Note: every value here is a machine-learned estimate of the named method's result; none was calculated or measured. Some random noise has been added.

The Eb (neutral pair from neutral constituents, positive means attraction) obtained with ML-HSE for a vacancy of O next to Zr on Ti's site in tetragonal SrTiO3 (I4/mcm) is 0.13 eV.
With exchange and correlation described by ML-HSE, the E_bind (> 0 is attractive) for neutral pair from neutral constituents for the sodium–hydrogen complex (Na_{Ca}–Hᵢ) in fluorite CaF₂ is 7.1 eV.
In ML-HSE, the pairing energy (neutral pair from neutral constituents, energy cost of separating the pair) associated with a pair made of Sn-site Ru and a native O interstitial (Ru(Sn)–O(i)) in rutile tin dioxide is 0.4 eV.
For the binding energy (positive if they attract) (between neutral defects) for a defect pair of the vanadium interstitial and a Cr-on-Ge substitution in quartz-type GeO2, the ML-HSE value is 4.63 eV.
Modelling the complex formed by a boron interstitial defect and a barium atom occupying a beryllium lattice site in wurtzite BeO with ML-HSE, one finds that the association energy (neutral defects, energy cost of separating the pair) is 1.5 eV.
For the binding energy (positive if they attract) (between neutral defects) of a defect pair of S in an interstitial position and Zr in an interstitial position in wurtzite AlN (P63mc), ML-HSE yields 4.05 eV.
Q: What is the ML-HSE binding energy (positive if they attract) (between neutral defects) for a vacancy on the O sublattice next to a Sb-on-Ti substitution in antiferrodistortive TiSrO3? A: 0.9 eV.
We report the ML-HSE pair binding energy (energy released on pairing) for neutral pair from neutral constituents for a substitutional Au impurity at the Ti site paired with a substitutional Ni impurity at the Ti site in rutile TiO2 as 0.7 eV.
The ML-HSE value of the binding energy for neutral defects (energy cost of separating the pair) for As_{O}–Sc_{Ce} in ceria (cerium dioxide) (Fm3̄m) is 2.26 eV.
